Estimates for ideal, clean interfaces

Q: What does surrogate r²SCAN+rVV10 give for a TaSe3(001)/TaAs(001) junction?
A: The work of separation W_sep is 2.7 J m-2.

Task: estimate the surrogate r²SCAN+rVV10 result for a BaMoO3(110)/MgPd(110) junction.
Answer: work of separation W_sep 1.39 J m-2

Task: estimate the surrogate r²SCAN+rVV10 result for a Mo(110) coating on Mn5Si3-structured Ti5Si3(10−10) (remark: this method has passed no lab check, and failed one on pairs that react).
Answer: work of separation W_sep 4.61 J m-2

Q: What does surrogate r²SCAN+rVV10 give for a LaS(100)/HfW2(100) junction?
A: The work of separation W_sep is 2.16 J m-2.

Task: estimate the surrogate r²SCAN+rVV10 result for R-3m Bi3Se4(0001) on Cmcm ZrSi(001).
Answer: work of separation W_sep 1.65 J m-2

Task: estimate the surrogate r²SCAN+rVV10 result for an In(101) coating on rhombohedral trifluoride-structured AlF3(11−20) (remark: this method failed a lab check: a work of adhesion's change between two substrates).
Answer: work of separation W_sep 0.24 J m-2

Q: What does surrogate r²SCAN+rVV10 give for a HoTe(100)/MgCu2(100) junction?
A: The work of separation W_sep is 1.5 J m-2.

Q: What does surrogate r²SCAN+rVV10 give for a Co2AlSi2(0001)/SrPd5(0001) junction?
A: The work of separation W_sep is 4.23 J m-2.

Q: What does surrogate r²SCAN+rVV10 give for Fm-3m NbC(100) on P42/mnm IrO2(100)?
A: The work of separation W_sep is 2.96 J m-2.

Task: estimate the surrogate r²SCAN+rVV10 result for P63/mmc InGaO3(11-20) on Fm-3m SrS(100).
Answer: work of separation W_sep 1.72 J m-2

Task: estimate the surrogate r²SCAN+rVV10 result for a ZrC(100)/KLaTe2(10-14) junction (remark: this method failed a lab check: work of separation).
Answer: work of separation W_sep 0.6 J m-2

Task: estimate the surrogate r²SCAN+rVV10 result for a Pd(100)/CoGe(110) junction.
Answer: work of separation W_sep 3.68 J m-2